Machine-learning estimates, not calculations

Q: What does estimated r²SCAN+rVV10 give for TaSi2(0001) [P6422]/VFeSb(100) [F-43m] (remark: this method failed a lab check: work of separation)?
A: The work per unit area to separate the interface into two free surfaces is 3.2 J/m2.

Q: What does estimated r²SCAN+rVV10 give for ScRh3(100) [Pm-3m]/LiCoO2(10-14) [R-3m] (remark: this method failed a lab check: work of separation)?
A: The work per unit area to separate the interface into two free surfaces is 3.2 J/m2.

Q: What does estimated r²SCAN+rVV10 give for BeF2(10-11) [P3121]/ThO2(110) [Fm-3m]?
A: The work per unit area to separate the interface into two free surfaces is 1 J/m2.

Task: estimate the estimated r²SCAN+rVV10 result for I4/mmm MoSi2(001) on Pca21 HfO2(100) (remark: this method failed a lab check: work of separation).
Answer: work per unit area to separate the interface into two free surfaces 1.6 J/m2

Task: estimate the estimated r²SCAN+rVV10 result for SrSn(001) [Cmcm]/TiSi2(001) [Fddd].
Answer: work per unit area to separate the interface into two free surfaces 1.4 J/m2

Task: estimate the estimated r²SCAN+rVV10 result for GaS(0001) [P63/mmc]/LuVO4(100) [I41/amd].
Answer: work per unit area to separate the interface into two free surfaces 0.3 J/m2

Task: estimate the estimated r²SCAN+rVV10 result for Pd7Se4(100) [P21212]/YIr2(100) [Fd-3m].
Answer: work per unit area to separate the interface into two free surfaces 3.5 J/m2

Q: What does estimated r²SCAN+rVV10 give for Mo2B(001) [I4/mcm]/La3TaO7(100) [Cmcm] (remark: this method failed a lab check: work of separation)?
A: The work per unit area to separate the interface into two free surfaces is 1.1 J/m2.

Task: estimate the estimated r²SCAN+rVV10 result for Pd4Se(100) [P-421c]/Ba5Nb4O15(0001) [P-3m1] (remark: this method failed a lab check: work of separation).
Answer: work per unit area to separate the interface into two free surfaces 1.2 J/m2

Q: What does estimated r²SCAN+rVV10 give for Hf5Si3(10-11) [P63/mcm]/Nd(0001) [P63/mmc]?
A: The work per unit area to separate the interface into two free surfaces is 2.5 J/m2.

Q: What does estimated r²SCAN+rVV10 give for Ag2F(10-10) [P-3m1]/Co2B(110) [I4/mcm]?
A: The work per unit area to separate the interface into two free surfaces is 2.4 J/m2.

Q: What does estimated r²SCAN+rVV10 give for ZnO(10-10) [P63mc]/LaN(100) [Fm-3m]?
A: The work per unit area to separate the interface into two free surfaces is 1.5 J/m2.

Task: estimate the estimated r²SCAN+rVV10 result for Immm V3B4(001) on R-3m Sr3V2O8(01-12) (remark: this method failed a lab check: work of separation).
Answer: work per unit area to separate the interface into two free surfaces 1.3 J/m2

Q: What does estimated r²SCAN+rVV10 give for CuPd(110)/monazite-type LaPO4(001) (remark: this method failed a lab check: a work of adhesion's change between two substrates)?
A: The reversible work per unit area to separate the interface into two free surfaces is 0.9 J/m2.

Task: estimate the estimated r²SCAN+rVV10 result for Pd(111) [Fm-3m]/PtSn(10-10) [P63/mmc].
Answer: work per unit area to separate the interface into two free surfaces 2.8 J/m2

Task: estimate the estimated r²SCAN+rVV10 result for P63/mmc Sm(0001) on I4/mcm Ni2B(110).
Answer: work per unit area to separate the interface into two free surfaces 3.9 J/m2

Q: What does estimated r²SCAN+rVV10 give for Nb(110) [Im-3m]/MgGeN2(010) [Pna21] (remark: this method failed a lab check: work of separation)?
A: The work per unit area to separate the interface into two free surfaces is 2.9 J/m2.

Task: estimate the estimated r²SCAN+rVV10 result for Tm(0001) [P63/mmc]/SrMg(100) [Pm-3m].
Answer: work per unit area to separate the interface into two free surfaces 1.8 J/m2

Task: estimate the estimated r²SCAN+rVV10 result for V2AlC(0001) [P63/mmc]/Sc2C(0001) [P-3m1].
Answer: work per unit area to separate the interface into two free surfaces 3.5 J/m2

Task: estimate the estimated r²SCAN+rVV10 result for PrMg2(111) [Fd-3m]/VB2(10-11) [P6/mmm].
Answer: work per unit area to separate the interface into two free surfaces 2.8 J/m2

Task: estimate the estimated r²SCAN+rVV10 result for V2C(010) [Pbcn]/Pt(110) [Fm-3m].
Answer: work per unit area to separate the interface into two free surfaces 5.5 J/m2

Q: What does estimated r²SCAN+rVV10 give for CrB4(100) [Pnnm]/BaTe2(101) [I4/mcm] (remark: this method failed a lab check: work of separation)?
A: The work per unit area to separate the interface into two free surfaces is 2.3 J/m2.

Task: estimate the estimated r²SCAN+rVV10 result for I41/amd WB(112) on Pnnm PtGe2(110).
Answer: work per unit area to separate the interface into two free surfaces 2.2 J/m2

Q: What does estimated r²SCAN+rVV10 give for WB2(10-12) [P63/mmc]/TiN(100) [Fm-3m]?
A: The work per unit area to separate the interface into two free surfaces is 2.6 J/m2.